C4I4Li2O6 (C222_1) / ML-r²SCAN+rVV10 (remark: without LO-TO splitting) / maximum zone-center phonon frequency (no LO-TO splitting) 1712 cm^-1
AlAuTe2 (I-42d) / ML-HSE06+D3 (remark: without LO-TO splitting) / maximum zone-center phonon frequency (no LO-TO splitting) 329 cm^-1
La2CdZnSn2O9 (P21/c) / ML-hybrid DFT (HSE06) (remark: without LO-TO splitting) / maximum zone-center phonon frequency (no LO-TO splitting) 683 cm^-1
RhFe2BO6 (Pnma) / ML-r²SCAN+U (remark: without LO-TO splitting) / maximum zone-center phonon frequency (no LO-TO splitting) 1031 cm^-1
Rh3Si (Fm-3m) / ML-DFT (r2SCAN) (remark: without LO-TO splitting) / maximum zone-center phonon frequency (no LO-TO splitting) 288 cm^-1
V7NbZr4 (Cc) / ML-DFT (r2SCAN) (remark: without LO-TO splitting) / maximum zone-center phonon frequency (no LO-TO splitting) 307 cm^-1
IrSnS (P2_1/c) / ML-DFT (r2SCAN) (remark: without LO-TO splitting) / maximum zone-center phonon frequency (no LO-TO splitting) 386 cm^-1
Cs2AgSbH6 (Fm-3m) / ML-r²SCAN+rVV10 (remark: without LO-TO splitting) / maximum zone-center phonon frequency (no LO-TO splitting) 1818 cm^-1
Sc3Sr7O2 (I4/mmm) / ML-r²SCAN+rVV10 (remark: without LO-TO splitting) / maximum zone-center phonon frequency (no LO-TO splitting) 346 cm^-1
TaRb2SbO6 (I4_1md) / ML-DFT (r2SCAN) (remark: without LO-TO splitting) / maximum zone-center phonon frequency (no LO-TO splitting) 826 cm^-1
AlGeTe (R-3m) / ML-HSEsol (remark: without LO-TO splitting) / maximum zone-center phonon frequency (no LO-TO splitting) 415 cm^-1
NiZnY2O6 (R-3) / ML-r²SCAN+U (remark: without LO-TO splitting) / maximum zone-center phonon frequency (no LO-TO splitting) 649 cm^-1
ordered Cs0.75K0.25LuTe2 (P2_12_12) / ML-DFT (r2SCAN) (remark: without LO-TO splitting) / maximum zone-center phonon frequency (no LO-TO splitting) 168 cm^-1
VInLaO (R-3m) / ML-DFT (r2SCAN) (remark: without LO-TO splitting) / maximum zone-center phonon frequency (no LO-TO splitting) 386 cm^-1
WFeCu2O6 (P1) / ML-r²SCAN+U (remark: without LO-TO splitting) / maximum zone-center phonon frequency (no LO-TO splitting) 820 cm^-1
InAlMgF6 (P-3m1) / ML-r²SCAN+rVV10 (remark: without LO-TO splitting) / maximum zone-center phonon frequency (no LO-TO splitting) 631 cm^-1